Estimates, from a fitted model

# ML-estimated static dielectric constant; ML-estimated compression modulus [GPa]; ML-estimated Debye temperature θ_D [K]; ML-estimated room-temperature thermal conductivity [W/(m K)]; ML-estimated melting point [K]
Si0.98Ge0.02O2 (P42/mnm): 11, 310, 1181, 60, 1724
Tb2CdSiP4: 17, 79, 319, 2.9, 1668
Zn2Ge: 22, 71, 321, 21, 789
Nb3Tl3B2Te3S21: 14, 23, 193, 0.9, 892
CoTiTaP<sub>2</sub>O<sub>9</sub>: 13, 90, 453, 1.9, 1417
Na1.33Cs0.67MoS4 (Fd-3m): 8, 17, 184, 1.1, 900
AgPrP<sub>4</sub>O<sub>12</sub>: 8.0, 63, 393, 1.4, 1134
Pb0.5Cd0.5F2: 17, 73, 253, 1.2, 1075
Ti<sub>2</sub>Te<sub>4</sub>Cl<sub>2</sub>O<sub>11</sub> (P-1): 29, 38, 293, 1.4, 997
Ni<sub>0.98</sub>Cu<sub>0.02</sub>O (Fm-3m): 12, 190, 583, 24, 2157
Sr5Ge2N6: 16, 80, 345, 2.5, 1579
Y2Al2Co2SnO10: 14, 170, 532, 2.6, 1870
HfTa<sub>2</sub>MgO<sub>8</sub>: 22, 190, 455, 2.7, 2113
Sr<sub>0.0164</sub>Mg<sub>0.8036</sub>Al<sub>0.405</sub>Ti<sub>0.775</sub>O<sub>3</sub>: 19, 160, 698, 3.1, 1860
Li<sub>6</sub>Eu<sub>2</sub>S<sub>13</sub>SiTe<sub>3</sub>: 12, 36, 252, 1.1, 950
SrIrF6: 6.9, 42, 257, 1.6, 873